Crystal	Space group	Case	Method	Remark	Result
Sc₃CuO	Cmcm, #63	-	ML-DFT-r2SCAN	-	formation energy -1.40 eV/atom
IrZnBi	I4/mmm	(114) surface	ML-DFT-r2SCAN	-	work function 4.27 eV
Mg(0001) coating on Ti-ended TiB₂(0001)	-	-	ML-r²SCAN+rVV10	this method failed a lab check	work of separation 2.77 J/m²
Ca₅GeO₆	C2/m, #12	(40-1) slab	ML-DFT-r2SCAN	-	surface energy 0.67 J/m2
Fe₃Al₂Si₄	Cmcm, #63	-	ML-DFT-r2SCAN	-	mean linear thermal expansion at 300 K 8.5 ppm/K
Ca₆Fe₃Si₂Ir₆	P4mm, #99	-	ML-DFT-r2SCAN	-	plasma frequency 1.79 eV
Sr₂GaN₂F	Pnma, #62	vacant fluorine site (Vac_F)	ML-DFT-HSE06	further charges may be stable	transition level above valence band (+1/0) 1.72 eV
HfOsSi₂	P2₁/m, #11	-	ML-r²SCAN, quasi-harmonic to first order	-	mean linear thermal expansion at 300 K by r2SCAN 6.6 10⁻⁶/K
Ti₈SnSi₁₅O₄₈	P1, #1	-	ML-DFT-r2SCAN	-	electron effective mass 32 m_e
Ag2HgGeS4	Pmn21	Mg on Hg's site, in the growth that favours it most	ML-r²SCAN with HSE06 band edges	further charges may be stable	formation energy with Fermi level in mid gap 0.02 eV
amorphous Si83Mo17 oxynitride with 40% N	-	-	ML-DFT-r2SCAN	a learned potential made the glass	static dielectric constant 7.5
Ir11Mo5	Pm-3m	Ir migration by the vacancy mechanism, path: the easiest	ML-r²SCAN on a learned potential's paths	-	migration barrier 2.42 eV
NaSrSnNbO6	C2	-	ML-DFT-PBEsol	-	estimated band gap 3.31 eV
AlSb/InAlSb (50% In) heterojunction (substrate: In₀.₃₇₅Al₀.₆₂₅Sb(001))	-	-	ML-HSE06 with spin–orbit coupling	this method failed a lab check	electron barrier from the first layer into the second -0.10 eV
Ba₅Al₅Ge	P-6m2, #187	-	ML-DFT-r2SCAN	-	resistivity at 300 K 91 μΩ cm
CoSnTa2O8	P-421m	-	ML-r²SCAN+U+rVV10	-	formation energy -2.60 eV/atom
R-3 MgTiO3(01-12) on Pbam Ca2SnO4(111)	-	-	ML-r²SCAN+rVV10 with HSE06 band edges	-	valence offset (film less substrate) -0.28 eV
a-Sc₀.₅₅Si₀.₄₅OxNy (N/(N+O) = 0.25)	-	-	ML-DFT-HSE06	a learned potential made the glass	estimated gap with tail states 4.26 eV
Ba₂SnO₄(001) [I4/mmm] on ZnIn₂Se₄(100) [I-4]	-	-	ML-r²SCAN+rVV10 with HSE06 band edges	-	valence offset (film less substrate) 1.02 eV
Cr(110) coating on Pd₂Si(11−21)	-	-	ML-r²SCAN+rVV10	this method failed a lab check	work of separation 3.70 J/m²
In0.125Al0.875Sb/GaSb on ZnTe(001)	-	-	ML-HSE06 with spin–orbit coupling	this method failed a lab check	hole barrier from the first layer into the second -0.33 eV
GeIr₂O₅	Cc, #9	neutral vacant oxygen site (Vac_O), oxygen chemical potential at its upper limit	ML-DFT-r2SCAN	-	formation energy 3.04 eV
YbCu₂SnP	I4mm, #107	-	ML-DFT-r2SCAN	-	shear modulus 36.3 GPa
Si0.875Ge0.0625Sn0.0625/ZnS0.4375Te0.5625 on Ge(110)	-	-	ML-HSE06 with spin–orbit coupling	this method failed a lab check	hole barrier from the first layer into the second 0.46 eV
Ba5Er8Zn4O21	I4/m	neutral Ba vacancy, Ba-rich	ML-DFT-r2SCAN	-	formation energy 7.86 eV
Y(0001) on LiTaO3(11−20) (lithium niobate structure)	-	-	ML-r²SCAN+rVV10 with HSE06 band edges	-	electron barrier 0.74 eV
ZnAu₂HfS₄	C2/c, #15	-	ML-HSEsol	-	electronic permittivity 6.70
La₂ScZn₂	C2/m, #12	-	ML-DFT-r2SCAN	-	plasma frequency 2.13 eV
a-SiO₂-ZnO-CaO-ZrO₂ (13 mol% ZnO, 13 mol% CaO and 11 mol% ZrO₂, balance SiO₂)	-	-	ML-r²SCAN+rVV10	a learned potential made the glass	density 3.01 g/cm³
Hf₃Rh₅ on top of AlGaN₂(10-10)	-	-	ML-r²SCAN with HSE06 band edges	this method failed a lab check	electron barrier 1.77 eV
Au(001) on ScN(001) (rock salt structure)	-	-	ML-r²SCAN+rVV10 with HSE06 band edges	-	electron barrier 0.15 eV
La₂MgGa₄Al₃	P-4m2, #115	-	ML-DFT-r2SCAN	-	bulk modulus 70 GPa